Surrogate-model predictions

estimated HSE06 run on ceria (CeO2) (Fm-3m), Cl_O substitutional defect as a nearest neighbour of La occupying one Ce site (remark: shallow levels aren't counted) finished: transition level above valence band (+4/+2) = 0.36 eV
ML-predicted HSE06 run on α-Al2O3, Be_i interstitial beside a boron atom occupying an aluminum site (remark: shallow levels aren't counted) finished: 0/-1 charge-state transition energy above the VBM = 7.18 eV
ML-predicted HSE06 run on bulk 2H-MoS2, nearest-neighbor pair of a Mg atom occupying a Mo site and a Cl atom occupying a S site (remark: shallow levels aren't counted) finished: ε(-2/-3) above the valence band maximum = 1.43 eV
ML-estimated HSE06 run on CaF2 (Fm-3m), first-neighbour pair formed by Si occupying one Ca site and Zr occupying one Ca site (remark: shallow levels aren't counted) finished: E(+2/+1) − E_VBM = 6.61 eV
surrogate HSE06 run on SiGe, ordered as zinc blende (the real alloy is random), complex of Na occupying one Si site and an interstitial O atom at nearest-neighbour separation (remark: shallow levels aren't counted) finished: ε(-2/-3) referenced to the valence band edge = 1.08 eV
ML-estimated HSE06 run on wurtzite ZnO, Si_O-Li_i complex (remark: shallow levels aren't counted) finished: ε(+5/+3) above the valence band maximum = 0.12 eV
estimated HSE06 run on baddeleyite (ZrO2), Be occupying one Zr site with F substituting for O as its nearest neighbour (remark: shallow levels aren't counted) finished: position of the +1/-1 level above the VBM = 1.18 eV
estimated HSE06 run on zinc-blende ZnS, Ga on S's site next to In on Zn's site (remark: shallow levels aren't counted) finished: +2/+1 ionization level above the VBM = 0.43 eV
ML-estimated HSE06 run on ferroelectric orthorhombic HfO2, 1NN complex of W at a site normally held by Hf with one Y atom in place of a host Hf atom (remark: shallow levels aren't counted) finished: transition level above valence band (-5/-7) = 5.89 eV
ML-HSE06 run on 3C-GaP, single F atom replacing P next to the P vacancy (remark: shallow levels aren't counted) finished: +1/0 charge-state transition energy above the VBM = 1.09 eV
estimated HSE06 run on zircon-type HfSiO4, complex of Mg on the Hf sublattice and As on the Si sublattice at nearest-neighbour separation (remark: shallow levels aren't counted) finished: +2/+1 ionization level above the VBM = 0.04 eV
estimated HSE06 run on wurtzite AlN, vacant N site next to a K atom at an interstitial site (remark: shallow levels aren't counted) finished: transition level above valence band (+4/+2) = 0.36 eV